We used a machine-learned model to estimate what the named method would give for every value below; these are not calculations or measurements. Some random noise has been added.

At the ML-predicted HSE06 hybrid DFT level, the binding energy (positive if they attract) (between neutral defects) for the C(Cu)–Bi(O) complex in cubic Cu2O (Pn-3m, no. 224) is 0.1 eV.
The short answer is that the ML-predicted r2SCAN meta-GGA interfacial work of separation for the Mg(0001)/Sc<sub>2</sub>O<sub>3</sub>(110) (bixbyite structure) interface after the addition of 13.2 atoms of Ti per square nanometre (remark: not checked against measurements) is 2.39 J/m².
In this work, the segregation energy (energy change on moving the dopant from inside the semiconductor to its most stable interface site) for Ru at an interstitial site at the boundary between Si(001) and a film of Sc<sub>0.6</sub>La<sub>0.4</sub>O<sub>1.5</sub> (remark: an idealized interface; a learned potential made the glass) at the ML-predicted r2SCAN meta-GGA level is -0.5 eV.
Entry for an interstitial Ru atom trapped by a monovacancy with one Te substituted in its first shell in diamond-cubic Ge (Fd-3m) (remark: all defects neutral): ML-predicted HSE06 hybrid DFT binding energy of the added interstitial = about 3.05 eV.
The minimum segregation energy (interface minus semiconductor interior, at the most favourable site) that ML-predicted r2SCAN meta-GGA assigns to an extra S atom between lattice sites at the interface of Ge(001) with an overlayer of AuCu (remark: an idealized interface) is -1.6 eV.
Within ML-predicted r2SCAN meta-GGA, the minimum segregation energy (interface minus semiconductor interior, at the most favourable site) for one C atom in place of a host Si atom at the NbN/Si(001) interface (remark: an idealized interface) comes to -0.3 eV.
In the case of the Ni interstitial located at the Si(111)/Ta<sub>5</sub>Si<sub>3</sub> (relaxed from COD 1528331) boundary (remark: an idealized interface), the solute segregation energy (energy with the dopant at its preferred interface site less that with it in the semiconductor) from ML-predicted r2SCAN meta-GGA is about -0.9 eV.
The pair binding energy for neutral pair from neutral constituents (energy cost of separating the pair) for a Br–Al defect pair (BrF–AlCa) in cubic calcium difluoride, according to ML-predicted HSE06 hybrid DFT, is about 1.2 eV.
For reference, the ML-predicted r2SCAN meta-GGA interfacial segregation energy for substitutional N on the Si site at the plane of contact between Y (hcp) and Si(111) (remark: an idealized interface) is -1.9 eV.
Next is the Cr(110)-on-Ta<sub>2</sub>O<sub>5</sub>(111) (B-type pentoxide structure) interface carrying an amount of Cl equivalent to 1/2 ML (remark: this method failed a lab check: a work of adhesion's change between two substrates), where ML-predicted r²SCAN+rVV10 puts the work of separation (relaxed, with the impurity staying on whichever surface gives the lower energy) at 0.5 J/m².
The relaxed separation work obtained with ML-predicted r²SCAN+rVV10 for Au(111)/VC(001) (rock salt structure) with H at 14.0 atoms per nm² between film and substrate (remark: this method has passed no lab check, and failed one on pairs that react) is 0.6 J/m².
ML-predicted HSE06 hybrid DFT association energy (neutral defects, energy released on pairing) for a pair made of Li on the Zn site and interstitial O in cubic ZnS: 1.5 eV.
For the interstitial binding energy (relative to the existing neutral cluster and a distant neutral interstitial, positive if bound) of Si-I containing interstitial Cl attached to the As2V cluster, ML-predicted HSE06 hybrid DFT yields 3.84 eV.
At the ML-predicted r2SCAN meta-GGA level, the relaxed separation work (lower of the values for leaving the impurity on the film or on the substrate) for Au(001) on Y<sub>2</sub>SiO<sub>5</sub>(-111) (X2 oxyorthosilicate structure) with B impurities at 6.6e14 cm⁻² between them (remark: not checked against measurements) is 1.0 J/m².
The value we adopt for the ML-predicted r2SCAN meta-GGA dopant segregation energy (positive if the dopant prefers the semiconductor interior to every interface site) of F at an interstitial site at the interface of Zr<sub>5</sub>Ge<sub>3</sub> on Si(001) (remark: an idealized interface) is -1.99 eV.
ML-predicted HSE06 hybrid DFT predicts the E_bind (energy cost of separating the pair) for neutral pair from neutral constituents for the scandium–nitrogen complex (Sc_i–N_Si) in zinc blende SiGe (chemically ordered alloy) to be 2.6 eV.
We consider F on As's site next to interstitial N in zinc-blende GaAs (F-43m), for which the ML-predicted HSE06 hybrid DFT pairing energy (neutral defects, energy cost of separating the pair) is 3.0 eV.
